Surrogate-model predictions

At the surrogate r2SCAN level, the +1 state of P on O moving with a neighbouring V_O in La2O3 (hexagonal) shows a migration enthalpy of 1.72 eV.
At the ML-HSE06 level, the Al_Zn-Nb_Ga pair in crystalline InGaZnO4, with Ga and Zn ordered in rows shows a binding energy, neutral complex from neutral partners of -0.54 eV.
At the ML-estimated HSE06 level, interstitial Mo, q = +3 in TiO2 (space group I41/amd) (anatase) shows an energy barrier for diffusion (excluding formation) of 1.57 eV.
According to ML-r2SCAN, interstitial hafnium diffusion in SiC (space group F-43m) (3C, charge +1) has a rate-limiting migration barrier of 1.83 eV.
At the surrogate HSE06 level, a vacancy of Ge next to interstitial Cu in germanium shows an association energy for v_Ge(-4) + Cu_i(+1) → v_Ge–Cu_i(-3) of 1.71 eV.
At the surrogate HSE06 level, Se occupying one P site adjacent to one Na atom in place of a host In atom in zinc-blende InP shows a binding energy of the 0 complex of 0.78 eV.
At the surrogate HSE06 level, the nearest-neighbour pair of the F-on-Te substitution and one As atom in place of a host Te atom in zinc-blende CdTe shows a binding energy at E_F = mid-gap of 0.45 eV.
According to ML-estimated HSE06, the 1NN complex of an extra K atom between lattice sites with the Cu interstitial in monoclinic HfO2 (space group P21/c) has a stabilization energy of the pair in Cu_i(+2) + K_i(+1) → Cu_i–K_i(+3) of -0.29 eV.
According to estimated HSE06, a nearest-neighbor pair of Ti substituting for In and C replacing an In atom in bixbyite In2O3 has a binding energy associated with C_In(+2) + Ti_In(+1) → C_In–Ti_In(+3) of 0.04 eV.
At the surrogate HSE06 level, Cl on C's site next to a vacancy of C in diamond (C) shows a pair binding energy at total charge 0 of 8.61 eV.
According to ML-predicted HSE06, a nearest-neighbor pair of La on the Ga site and Cl on the O site in β-Ga2O3 has a charge-conserving binding energy for Cl_O(+1) + La_Ga(0) → Cl_O–La_Ga(+1) of 0 eV.
At the ML-predicted r2SCAN level, interstitial vanadium diffusion in zincblende TeZn (+1 charge state) shows a migration barrier of 0.96 eV.
According to surrogate HSE06, tellurium replacing a fluorine atom beside substitutional tin on the calcium sublattice in fluorite CaF2 (remark: shallow levels aren't counted) has a (+2/+1) level measured from the valence band maximum of 2.91 eV.
At the estimated HSE06 level, Te at a N site beside a Mg atom occupying a Si site in β-Si3N4 (remark: shallow levels aren't counted) shows a transition level for -1/-3 relative to the VBM of 5.68 eV.
According to ML-predicted HSE06, a single In atom replacing Mo as a nearest neighbour of one Ta atom in place of a host Mo atom in 2H-MoS2 (space group P63/mmc) has a binding energy of the complex formed via In_Mo(-2) + Ta_Mo(-1) → In_Mo–Ta_Mo(-3) of -0.88 eV.
At the surrogate HSE06 level, one Ge atom in place of a host Al atom paired with a single Ag atom replacing Al at nearest-neighbour distance in wurtzite AlN shows a fixed-charge binding energy for Ag_Al(-1) + Ge_Al(+1) → Ag_Al–Ge_Al(0) of 0.66 eV.
According to ML-predicted HSE06, Ga substituting for N and the Cl_N substitutional defect on neighbouring sites in zinc-blende BN has a neutral-state association energy of 5.38 eV.
According to ML-estimated r2SCAN, the F_Cu–V_Cu complex in fcc Cu has a diffusion barrier of 0.8 eV.
At the surrogate HSE06 level, the nearest-neighbour configuration of Hf occupying one Ge site and La substituting for Ge in alpha-quartz GeO2 shows a Fermi-level-dependent binding energy at mid-gap of 0.12 eV.
At the ML-HSE06 level, the first-neighbour pair formed by one Nb atom in place of a host In atom and Be on the Ga sublattice in CuAu-I ordered InGaAs2 (space group P-4m2) (an ordered alloy) shows a binding energy with the Fermi level at the valence band's top of 0.48 eV.
According to estimated HSE06, an I atom occupying an O site paired with a La atom occupying an O site in rhombohedral LaAlO3 (remark: shallow levels aren't counted) has a charge transition level (+1/0) below the conduction band minimum of 0.14 eV.
At the surrogate HSE06 level, lithium substituting for beryllium next to a nickel interstitial in wurtzite BeO (remark: shallow levels aren't counted) shows a (-1/-3) level measured from the valence band maximum of 9.03 eV.
According to ML-predicted HSE06, Re migration by the interstitial mechanism in Al2O3 (space group C2/m) (θ-phase, charge +1) has a kinetic barrier to long-range diffusion of 1.23 eV.
At the ML-HSE06 level, Br on the Si site paired with a Si vacancy [+1] in silicon shows a hopping barrier for long-range diffusion of 1.75 eV.